Surrogate-model predictions

{"compound": "I4/mcm TlInSe2(100) on P63/mmc InSe(0001)", "method": "surrogate r2SCAN+rVV10", "work of separation [J/m²]": 0.2}
{"compound": "YAg(100)/Ta2C(01-11) interface", "method": "surrogate r2SCAN+rVV10", "work of separation [J/m²]": 2.9}